Machine-learning estimates, not calculations

{"compound": "SrSn2As2(0001) [R-3m] on Mo3Ga(111) [Pm-3n]", "method": "surrogate r2SCAN+rVV10", "W_sep [J m-2]": 2.1}
{"compound": "SrPd2(110) [Fd-3m] on HoTl(110) [Pm-3m]", "method": "surrogate r2SCAN+rVV10", "W_sep [J m-2]": 2.7}
{"compound": "Zr5Ge3(10-10) [P63/mcm] on AgGaSe2(110) [I-42d]", "method": "surrogate r2SCAN+rVV10", "remark": "this method failed a lab check: work of separation", "W_sep [J m-2]": 2.5}
{"compound": "I4/mmm Mn2Au(001) on Cmcm CaPtO3(001)", "method": "surrogate r2SCAN+rVV10", "remark": "this method failed a lab check: work of separation", "W_sep [J m-2]": 2.7}
{"compound": "PtIn2(111) [Fm-3m] on SiGe(110) [F-43m]", "method": "surrogate r2SCAN+rVV10", "remark": "this method failed a lab check: work of separation", "W_sep [J m-2]": 1.6}
{"compound": "TlInSe2(100) [I4/mcm] on La3TaO7(110) [Cmcm]", "method": "surrogate r2SCAN+rVV10", "W_sep [J m-2]": 0.6}
{"compound": "RuAl(110) on B-ended ReB2(0001) (rhenium diboride structure)", "method": "surrogate r2SCAN+rVV10", "remark": "this method has passed no lab check, and failed one on pairs that react", "W_sep [J m-2]": 3.7}
{"compound": "YCu5(10-10) [P6/mmm] on Zr3GeO8(101) [I-42m]", "method": "surrogate r2SCAN+rVV10", "remark": "this method failed a lab check: work of separation", "W_sep [J m-2]": 2}
{"compound": "Ni(001) on Ru-ended RuSi(111) (caesium chloride structure)", "method": "surrogate r2SCAN+rVV10", "remark": "this method has passed no lab check, and failed one on pairs that react", "W_sep [J m-2]": 3.9}
{"compound": "TmTl(111) [Pm-3m] on ZrW2(111) [Fd-3m]", "method": "surrogate r2SCAN+rVV10", "W_sep [J m-2]": 3.8}
{"compound": "Re(10-10) [P63/mmc] on HfSi2(001) [Cmcm]", "method": "surrogate r2SCAN+rVV10", "W_sep [J m-2]": 4}
{"compound": "P42/mnm SnO2(100) on Fm-3m Li3Sb(111)", "method": "surrogate r2SCAN+rVV10", "W_sep [J m-2]": 1.4}
{"compound": "La2SiO5(10-1) [P21/c] on BiOCl(001) [P4/nmm]", "method": "surrogate r2SCAN+rVV10", "W_sep [J m-2]": 0.3}
{"compound": "Fd-3m Ti2C(110) on Pm-3m VTc(100)", "method": "surrogate r2SCAN+rVV10", "W_sep [J m-2]": 5}
{"compound": "NbP(103) [I41md] on PtSe2(0001) [P-3m1]", "method": "surrogate r2SCAN+rVV10", "W_sep [J m-2]": 0.6}
{"compound": "Ti2C(110) [Fd-3m] on NbN(10-12) [P-6m2]", "method": "surrogate r2SCAN+rVV10", "W_sep [J m-2]": 4.5}
{"compound": "V6Si5(011) [Ibam] on LaRu2(110) [Fd-3m]", "method": "surrogate r2SCAN+rVV10", "W_sep [J m-2]": 4.2}
{"compound": "Pm-3m ScAl3(110) on I4/mmm TiH2(101)", "method": "surrogate r2SCAN+rVV10", "W_sep [J m-2]": 1.8}
{"compound": "PtSb(10-10) [P63/mmc] on Rh2P(100) [Fm-3m]", "method": "surrogate r2SCAN+rVV10", "W_sep [J m-2]": 2.7}
{"compound": "GaN(10-10) [P63mc] on Cs2SnCl6(100) [Fm-3m]", "method": "surrogate r2SCAN+rVV10", "W_sep [J m-2]": 0.3}
{"compound": "DyH2(111) [Fm-3m] on Nb2B3(010) [Cmcm]", "method": "surrogate r2SCAN+rVV10", "W_sep [J m-2]": 2.5}
{"compound": "PbTe(100) [Fm-3m] on LaSF(001) [P4/nmm]", "method": "surrogate r2SCAN+rVV10", "W_sep [J m-2]": 0.4}
{"compound": "Ti(10-10) [P63/mmc] on BiF3(010) [Pnma]", "method": "surrogate r2SCAN+rVV10", "remark": "this method failed a lab check: work of separation", "W_sep [J m-2]": 3.1}
{"compound": "Im-3m W(100) on Fm-3m ScSb(100)", "method": "surrogate r2SCAN+rVV10", "W_sep [J m-2]": 2.9}
{"compound": "In(101)–Li2SiO3(100) interface", "method": "surrogate r2SCAN+rVV10", "remark": "this method failed a lab check: a work of adhesion's change between two substrates", "W_sep [J m-2]": 0.3}
{"compound": "SiO2(01-11) [P3221] on Ca3SnO(110) [Pm-3m]", "method": "surrogate r2SCAN+rVV10", "W_sep [J m-2]": 2.4}
{"compound": "AcH2(110) [Fm-3m] on CuCl(110) [F-43m]", "method": "surrogate r2SCAN+rVV10", "remark": "this method failed a lab check: work of separation", "W_sep [J m-2]": 1}
{"compound": "I-42d CuGaTe2(103) on P213 FeSi(110)", "method": "surrogate r2SCAN+rVV10", "W_sep [J m-2]": 1.6}
{"compound": "HfSe2(0001) [P-3m1] on PbTi3O7(001) [P21/m]", "method": "surrogate r2SCAN+rVV10", "W_sep [J m-2]": 0.4}
{"compound": "VN(100) [Fm-3m] on Pt2Si(100) [I4/mmm]", "method": "surrogate r2SCAN+rVV10", "W_sep [J m-2]": 1.8}
{"compound": "Cr(110)–B-terminated HfB2(0001) interface", "method": "surrogate r2SCAN+rVV10", "remark": "this method has passed no lab check, and failed one on pairs that react", "W_sep [J m-2]": 5.6}
{"compound": "Pm-3m NdHg(100) on I-42m Cu2HgSiTe4(001)", "method": "surrogate r2SCAN+rVV10", "remark": "this method failed a lab check: work of separation", "W_sep [J m-2]": 2.4}